Throughout this document, values are a machine-learned model's estimates of what the named functional would produce, not calculations or measurements. Some random noise has been added.

With estimated hybrid DFT (HSE06), the binding energy (neutral defects, positive means attraction) for the Pt_Ge–O_i complex in quartz-type GeO2 is 1.55 eV.
In this work, the binding energy of the complex for neutral pair from neutral constituents (positive means attraction) for interstitial Cl next to interstitial Pt in rutile GeO2 (P42/mnm) at the estimated hybrid DFT (HSE06) level is about 2.76 eV.
This section concerns a vacancy of P next to Ge on In's site in zinc-blende InP (F-43m), whose association energy for neutral defects (positive means attraction) in estimated hybrid DFT (HSE06) is 0.9 eV.
Based on estimated hybrid DFT (HSE06), the pair binding energy (neutral defects, positive = bound) for As on Te's site next to Se on Te's site in zinc-blende CdTe (F-43m) is estimated at 0.1 eV.
Here the complex binding energy (neutral defects, energy cost of separating the pair) for interstitial Zr next to interstitial vanadium in gallium antimonide (GaSb) is given by estimated hybrid DFT (HSE06) as about 1.1 eV.
The short answer is that the estimated hybrid DFT (HSE06) binding energy (positive if they attract) (between neutral defects) for the ($\mathrm{Nb_{i}}$–$\mathrm{Na_{i}}$) defect complex in zinc-blende indium phosphide is 1.25 eV.
Next is a vacancy of O next to Cd on Hf's site in monoclinic HfO2 (P21/c), where estimated hybrid DFT (HSE06) puts the complex binding energy (neutral defects, isolated defects minus complex) at 6.2 eV.
